{"formula": "MgIn2Se4", "sg": "R-3m", "case": "Se vacancy", "xc": "ML-HSE06", "remark": "further charges may be stable", "E(0/+) - E_VBM [eV]": 0.60}
{"formula": "Ba2SrMg6N6", "sg": "I-42m", "case": "Ba and Mg on each other's sites, charge: 0", "xc": "ML-r2SCAN", "E_f (close antisite pair) [eV]": 2.70}
{"formula": "Ba2Zn2FeCu2Rh(01-12)", "sg": "R3m, no. 160", "xc": "ML-LDA", "surface formation energy [J m⁻²]": 0.94}
{"formula": "corundum-type Mg4Nb2O9(10-10)", "case": "from the bulk band edges", "xc": "ML-r2SCAN", "IP [eV]": 6.20}
{"formula": "Mn2(UO3)(UO4)", "sg": "Cm, no. 8", "case": "(20-1) surface", "xc": "ML-r2SCAN", "surface formation energy [J m⁻²]": 0.84}
{"formula": "ScCo on AlGaAs2(110)", "xc": "ML-r2SCAN", "interfacial energy σ [J m⁻²]": 0.00}
{"formula": "bilayer CoTe2", "xc": "ML-r2SCAN+rVV10", "remark": "this method failed a lab check", "interlayer separation energy [J m⁻²]": 0.786}
{"formula": "cubic SrF2(111)/cubic IrP3(100) interface", "xc": "ML-r2SCAN+rVV10 with HSE06 band edges", "valence band lineup (SrF2 measured from IrP3) [eV]": -4.92}
{"formula": "NaFe4Ga4", "sg": "P42/n, no. 86", "xc": "ML-r2SCAN", "modulus of rigidity [GPa]": 39.6}
{"formula": "LiScNpS4", "sg": "Pca21, no. 29", "case": "P substitutional on S, at the defect's most favorable μ limit", "xc": "ML-r2SCAN+rVV10 with HSE06 band edges", "remark": "further charges may be stable", "formation energy ΔEf with the Fermi level at the center of the bandgap [eV]": 1.63}
{"formula": "cubic Nb3Ge(111)/rhombohedral TlBiS2(10-14) stack", "xc": "ML-r2SCAN+rVV10 with HSE06 band edges", "remark": "this method failed a lab check", "electron injection barrier [eV]": -0.22}
{"formula": "La4Y8In6Ag2Au", "sg": "R-3m, no. 166", "xc": "ML-r2SCAN", "predicted band-gap energy [eV]": 0.00}
{"formula": "1L SnO/Al(111)", "xc": "ML-r2SCAN+rVV10", "work per unit area to rigidly separate the interface [J m⁻²]": 0.46}
{"formula": "sodium barium orthovanadate(001)", "sg": "Pnma, no. 62", "case": "from the bulk band edges", "xc": "ML-HSE06", "IP [eV]": 6.13}
{"formula": "Ba2InUS6", "sg": "P21/c, no. 14", "case": "temp. 300 K", "xc": "ML-r2SCAN", "isotopically pure κph [W/mK]": 1.36}
{"formula": "DyAlIn", "sg": "P-62m, no. 189", "xc": "ML-r2SCAN", "bulk modulus [GPa]": 73}